{"formula": "cubic CoAl(100)/monoclinic LaTaO4(100) interface", "xc": "ML-r2SCAN+rVV10", "remark": "this method failed a lab check", "work of separation W_sep [J m⁻²]": 1.9}
{"formula": "TaRhCu", "sg": "#44", "case": "(103) surface", "xc": "ML-DFT-r2SCAN", "electron work function [eV]": 4.5}
{"formula": "NaHg2AlTe4", "sg": "#31", "xc": "ML-DFT-r2SCAN", "remark": "without LO-TO splitting", "maximum zone-center phonon frequency (no LO-TO splitting) [cm⁻¹]": 316}
{"formula": "β-Ga0.75Al1.25O3/β-Ga1.25Al0.75O3 heterostructure on β-Al1.5Ga0.5O3(−201)", "xc": "an ML model of a dielectric-dependent hybrid with spin–orbit coupling", "remark": "this method failed a lab check", "VBO (first layer relative to the second layer) [eV]": -0.2}
{"formula": "amorphous Fe0.57Hf0.09Co0.08B0.26 alloy", "xc": "ML-DFT-r2SCAN", "remark": "a learned potential made the glass; the modulus is about 15% above a fully relaxed glass's", "Young modulus [GPa]": 179}
{"formula": "Cu alloyed with Rh (T = 900 K)", "xc": "ML-DFT-r2SCAN", "ΔG_seg (bulk → GB) [eV]": -0.1}
{"formula": "Lu6VPb2S2O4", "sg": "#31", "xc": "ML-DFT-r2SCAN", "predicted band gap Eg [eV]": 0.0}
{"formula": "LiCrGe2O6", "sg": "R-3", "xc": "ML-r2SCAN+U", "compression modulus [GPa]": 114}